{"formula": "CsYVCl6", "sg": "Cmmm", "xc": "ML-r2SCAN+U", "electron density of states mass [m_e]": 5}
{"formula": "SrEuSBr2N2", "sg": "P-1", "xc": "ML-r²SCAN", "electron density of states mass [m_e]": 1.4}
{"formula": "Cs2RbBi2Cl9", "sg": "P-3m1", "xc": "ML-r2SCAN+rVV10", "electron density of states mass [m_e]": 1.1}
{"formula": "BaSiF6", "sg": "R-3m", "xc": "ML-r²SCAN", "electron density of states mass [m_e]": 0.5}
{"formula": "Gd2(SeO4)3", "sg": "P21/c", "xc": "ML-r²SCAN", "electron density of states mass [m_e]": 1.3}
{"formula": "Cs3Na3Fe4B2Br24", "sg": "P4_2/nnm", "xc": "ML-r2SCAN+rVV10", "electron density of states mass [m_e]": 11}
{"formula": "FeAs6Sb3O24", "sg": "P-1", "xc": "ML-r2SCAN+U", "electron density of states mass [m_e]": 9}
{"formula": "IrPSe", "sg": "P2_13", "xc": "ML-r²SCAN", "electron density of states mass [m_e]": 1.3}
{"formula": "ThNbRh2Bi2", "sg": "Pmn21", "xc": "ML-r²SCAN", "electron density of states mass [m_e]": 1.6}
{"formula": "K2TlAlF6", "sg": "Fm-3m", "xc": "ML-r²SCAN", "electron density of states mass [m_e]": 2.6}
{"formula": "SrCaZnF6", "sg": "P-31c", "xc": "ML-r²SCAN", "electron density of states mass [m_e]": 0.6}
{"formula": "Sc3YTe6", "sg": "P-42_1m", "xc": "ML-r2SCAN+rVV10", "electron density of states mass [m_e]": 1.1}
{"formula": "NaFeCl2F", "sg": "P4/mmm", "xc": "ML-r2SCAN+U", "electron density of states mass [m_e]": 6}
{"formula": "Cs2MnV2O6Br2", "sg": "Cmm2", "xc": "ML-r2SCAN+U", "electron density of states mass [m_e]": 14}
{"formula": "C6H4Ag2N2O5", "sg": "P2_1/c", "xc": "ML-r2SCAN+rVV10", "electron density of states mass [m_e]": 6}
{"formula": "LiGd2ZnW4O16", "sg": "P-4m2", "xc": "ML-r²SCAN", "electron density of states mass [m_e]": 4}